Estimates for ideal, clean interfaces

crystal, functional, remark, result
cubic PrN(100) with a tetragonal NiF2(100) overlayer, ML-predicted r2SCAN+rVV10, -, work per unit area to separate the interface into two free surfaces 0.78 J m-2
La(001) bonded to γ-LiAlO2-type LiAlO2(100), ML-predicted r2SCAN+rVV10, this method failed a lab check: a work of adhesion's change between two substrates, reversible work per unit area to separate the interface into two free surfaces 0.46 J m-2
fcc Cu(110) with an orthorhombic SrRuO3(010) overlayer, ML-predicted r2SCAN+rVV10, -, work per unit area to separate the interface into two free surfaces 2.3 J m-2
hexagonal Tm(0001) with an orthorhombic W2C(111) overlayer, ML-predicted r2SCAN+rVV10, -, work per unit area to separate the interface into two free surfaces 3.98 J m-2
monoclinic TaS3(10-1) with a cubic Mo3Si(110) overlayer, ML-predicted r2SCAN+rVV10, -, work per unit area to separate the interface into two free surfaces 2.54 J m-2
hexagonal WC(10-10) with a tetragonal Ti2N(110) overlayer, ML-predicted r2SCAN+rVV10, -, work per unit area to separate the interface into two free surfaces 5.04 J m-2
kesterite Cu2ZnGeTe4(001) with a hexagonal NiSb(10-11) overlayer, ML-predicted r2SCAN+rVV10, this method failed a lab check: work of separation, work per unit area to separate the interface into two free surfaces 1.66 J m-2
Pb(111) bonded to rock salt-type VN(110), ML-predicted r2SCAN+rVV10, "this method has passed no lab check, and failed one on pairs that react", reversible work per unit area to separate the interface into two free surfaces 1.52 J m-2
perovskite NdScO3(101) with a cubic BaMoO3(100) overlayer, ML-predicted r2SCAN+rVV10, this method failed a lab check: work of separation, work per unit area to separate the interface into two free surfaces 2.45 J m-2
L12 VIr3(100) with a bcc Ta(100) overlayer, ML-predicted r2SCAN+rVV10, -, work per unit area to separate the interface into two free surfaces 5.44 J m-2
cubic CaS(100) with a cubic LuNiSb(100) overlayer, ML-predicted r2SCAN+rVV10, -, work per unit area to separate the interface into two free surfaces 0.85 J m-2
anti-Ruddlesden-Popper Ca4P2O(110) with an orthorhombic BaZnF4(010) overlayer, ML-predicted r2SCAN+rVV10, -, work per unit area to separate the interface into two free surfaces 0.66 J m-2
orthorhombic NiGe(001) with a monoclinic TaTe2(20-1) overlayer, ML-predicted r2SCAN+rVV10, -, work per unit area to separate the interface into two free surfaces 0.88 J m-2
hexagonal WC(10-11) with a monoclinic Nb6C5(021) overlayer, ML-predicted r2SCAN+rVV10, -, work per unit area to separate the interface into two free surfaces 3.63 J m-2
hexagonal PdTe(10-10) with an orthorhombic PtGe(011) overlayer, ML-predicted r2SCAN+rVV10, -, work per unit area to separate the interface into two free surfaces 1.47 J m-2
hexagonal SrPd5(10-10) with a hexagonal Ta2AlC(0001) overlayer, ML-predicted r2SCAN+rVV10, -, work per unit area to separate the interface into two free surfaces 5.01 J m-2
rhombohedral Al2O3(01-12) with a trigonal Ti3O(10-10) overlayer, ML-predicted r2SCAN+rVV10, this method failed a lab check: work of separation, work per unit area to separate the interface into two free surfaces 2.71 J m-2
cubic InAs(100) with a marcasite-type CuSe2(101) overlayer, ML-predicted r2SCAN+rVV10, this method failed a lab check: work of separation, work per unit area to separate the interface into two free surfaces 1.13 J m-2
F-43m AlAs(110) on Pm-3m RbHgF3(110), ML-predicted r2SCAN+rVV10, -, work per unit area to separate the interface into two free surfaces 2.04 J m-2
orthorhombic Bi2TeO6(010) with a tetragonal Si3Ge(110) [diamond structure (100)] overlayer, ML-predicted r2SCAN+rVV10, -, work per unit area to separate the interface into two free surfaces 3.53 J m-2
P6/mmm HfB2(10-11) on Fm-3m Ag(110), ML-predicted r2SCAN+rVV10, -, work per unit area to separate the interface into two free surfaces 2.29 J m-2
trigonal Te(10-10) with a monoclinic BaBiO3(10-1) overlayer, ML-predicted r2SCAN+rVV10, -, work per unit area to separate the interface into two free surfaces 0.7 J m-2
Fm-3m TiN(100) on R-3m Ti5Al2C3(0001), ML-predicted r2SCAN+rVV10, -, work per unit area to separate the interface into two free surfaces 2.99 J m-2
orthorhombic Ta3N5(001) with a tetragonal Hf5Te4(100) overlayer, ML-predicted r2SCAN+rVV10, this method failed a lab check: work of separation, work per unit area to separate the interface into two free surfaces 1.35 J m-2
orthorhombic Te2SO7(010) with a marcasite-type CuSe2(010) overlayer, ML-predicted r2SCAN+rVV10, this method failed a lab check: work of separation, work per unit area to separate the interface into two free surfaces 0.09 J m-2
Mg(0001) on IrO2(110) (rutile structure), ML-predicted r2SCAN+rVV10, "this method has passed no lab check, and failed one on pairs that react", reversible work per unit area to separate the interface into two free surfaces 3.58 J m-2
rutile IrO2(100) with a tetragonal TaO2(100) overlayer, ML-predicted r2SCAN+rVV10, -, work per unit area to separate the interface into two free surfaces 2.79 J m-2
stannite Ag2ZnSnS4(001) with an orthorhombic Sb2Se3(100) overlayer, ML-predicted r2SCAN+rVV10, -, work per unit area to separate the interface into two free surfaces 0.34 J m-2
orthorhombic AuSn4(010) with a hexagonal ZrB2(10-11) overlayer, ML-predicted r2SCAN+rVV10, -, work per unit area to separate the interface into two free surfaces 1.94 J m-2
antiperovskite Na3OCl(100) with a tetragonal Ta2Se(001) overlayer, ML-predicted r2SCAN+rVV10, this method failed a lab check: work of separation, work per unit area to separate the interface into two free surfaces 0.45 J m-2
fcc Ag(110) with a hexagonal NbN(10-11) overlayer, ML-predicted r2SCAN+rVV10, -, work per unit area to separate the interface into two free surfaces 2.54 J m-2
rhombohedral BaTiO3(11-20) with a tetragonal TiAl(110) overlayer, ML-predicted r2SCAN+rVV10, this method failed a lab check: work of separation, work per unit area to separate the interface into two free surfaces 1.58 J m-2